Within ML-r2SCAN+rVV10 with HSE06 band edges, a sulfur-on-manganese antisite defect in MnGa2S4 (Pm, monoclinic) (remark: further charges may be stable) is found to have a (+/0) donor level above the valence band of 0.43 eV. Within ML-r2SCAN with HSE06 band edges, an oxygen vacancy in Cu3Nb2O2(PO4)4 (P-1, triclinic) (remark: further charges may be stable) is found to have a (+/0) donor level above the valence band of 2.83 eV. Within ML-HSE06, substitutional cadmium on the uranium site in U6Cr10O33 (P-1, triclinic) (remark: further charges may be stable) is found to have a (+/0) donor level above the valence band of 0.51 eV. Substitutional iodine on the sulfur site in Bi2S3 (Pnma, orthorhombic) was studied in ML-r2SCAN+rVV10 with HSE06 band edges (remark: further charges may be stable), where its (+/0) donor level above the valence band equals 1.94 eV.